Approximate values from a learned model

crystal & space group & case & method & remark & result \\
\hline
AgN3O4 & Pbca & - & ML-DFT-r2SCAN & - & B_0 22.7 GPa \\
Tm2Pd2O7 & Fd-3m & temperature: 300 & ML-DFT-r2SCAN & - & isotopically pure average lattice thermal conductivity at room temperature (r2SCAN, BTE) 11.5 W m-1 K-1 \\
ZnTl2TiO6 & R3 & - & ML-DFT-r2SCAN & - & hole effective mass m_h* 2.30 m_0 \\
MgBeS2 (102) & I-42d & from the bulk band edges & ML-DFT-r2SCAN & - & valence band maximum below the vacuum level 6.61 eV \\
Ag3ZnSn & P21/m & - & ML-DFT-r2SCAN & - & bare plasma frequency ω_pl 6.26 eV \\
CoZn6Ag & P4/mmm & - & ML-DFT-r2SCAN & - & bare plasma frequency ω_pl 5.20 eV \\
Ag2MgO2 & P21/m & Mg–Ag antisite pair, charge: 0 & ML-r2SCAN+U & - & swap energy ΔE_swap for two nearby atoms 1.60 eV \\
glassy Al0.38H0.32C0.3 (mass density 2.516 g cm⁻³) & - & - & ML-r2SCAN+rVV10 & a learned potential made the glass & formation energy per atom -0.04 eV atom⁻¹ \\
Ba4Nb3BiO12 & C2/c & - & ML-DFT-HSE06 & - & predicted bandgap 0.09 eV \\
Cu2ZnSiTe2S2 & C2 & substitutional europium on the zinc site (Eu_{Zn}) & ML-r2SCAN with HSE06 band edges & further charges may be stable & (0/+) level relative to the valence band maximum 0.36 eV \\
rhombohedral CaPdF6 (01-12) on top of cubic BaO (100) & - & - & ML-r2SCAN+rVV10 with HSE06 band edges & - & VBO (CaPdF6 − BaO) -3.08 eV \\
amorphous Hf0.8Zr0.2O2 deposited on 3C-SiC & - & - & ML-r2SCAN with hybrid band edges & a learned potential made the glass; this method failed a lab check & CBO (Hf0.8Zr0.2O2 − 3C-SiC) 2.30 eV \\
P5H18C5O5 & C2/c & - & ML-DD-RSH-CAM & - & predicted bandgap 9.24 eV \\
Sr8Ge4Te3Pb2Se14 & I4/m & - & ML-r2SCAN+rVV10 & without LO-TO splitting & ω_max(Γ) 263 cm-1 \\
PbTiO3/Ba0.5Pb0.5TiO3 on CaSnO3(001) & - & - & an ML model of a dielectric-dependent hybrid + spin-orbit coupling & this method failed a lab check & VBO (PbTiO3 − Ba0.5Pb0.5TiO3) 0.21 eV \\
C10H14I2ClN & P-1 & - & ML-r2SCAN+rVV10 & - & predicted bandgap 2.57 eV \\
Bi3O4Cl & C2/c & - & ML-DFT-r2SCAN & - & total (electronic + ionic) dielectric constant 26.1 \\
glassy As0.42Te0.29Se0.29 & - & - & ML-r2SCAN with HSE06's shift & a learned potential made the glass; this method failed a lab check & predicted Tauc gap energy E_T 0.99 eV \\
trigonal SiTe2 (01-11)/cubic Mg2Sn (111) interface & - & - & ML-r2SCAN+rVV10 & this method failed a lab check & interfacial work of separation 0.68 J m-2 \\
amorphous As38Ge7Si4S51 & - & - & ML-DFT-HSE06 & a learned potential made the glass & predicted band gap E_g excluding band-tail states 2.56 eV \\
Zr3Si4Sn4 & Amm2 & - & ML-DFT-r2SCAN & - & bare plasma frequency ω_pl 3.37 eV \\
K2AgInO3 & P31c & - & ML-DFT-r2SCAN & - & m_e* 0.52 m_0 \\
glassy Te0.78Sb0.13Cu0.09 & - & - & ML-r2SCAN+rVV10 & a learned potential made the glass & formation energy per atom 0.06 eV atom⁻¹ \\
SrW2O7 (010) & P-1 & from the bulk band edges & ML-DFT-r2SCAN & - & valence band maximum below the vacuum level 7.13 eV \\
Tm2Cr2C3 (10-1) & C2/m & - & ML-DFT-r2SCAN & - & E_vac − E_F 3.56 eV \\
melt-quenched amorphous Ca0.85Ta0.1Ge0.05 & - & - & ML-DFT-r2SCAN & a learned potential made the glass; the modulus is about 15% above a fully relaxed glass's & elastic modulus 19.4 GPa \\
TmIr3B (010) & Pc & - & ML-RPBE & - & nitrogen adsorption energy calculated with the RPBE functional -0.83 eV \\
BaSrScWO5N & Imm2 & - & ML-DFT-r2SCAN & - & heat of formation -2.90 eV atom⁻¹ \\
glassy Mg0.94Hf0.06Ox & - & - & ML-DFT-r2SCAN & a learned potential made the glass & predicted band gap (tail states included) 3.40 eV \\
In0.1875Ga0.8125As0.625Sb0.375/InAlAs (In content 87.5%) heterojunction, coherently strained to (001)-oriented InP & - & - & ML-HSE06 + spin-orbit coupling & this method failed a lab check & CBO (In0.875Al0.125As − In0.1875Ga0.8125As0.625Sb0.375) -0.28 eV \\
CsBa(CO3)2 & C2/c & - & ML-DFT-r2SCAN & - & heat of formation -1.96 eV atom⁻¹ \\
RuAs4 & C2/c & substitutional aluminum on the arsenic site (Al_{As}) & ML-DD-RSH-CAM & further charges may be stable & acceptor ionization energy (-/0) 0.07 eV \\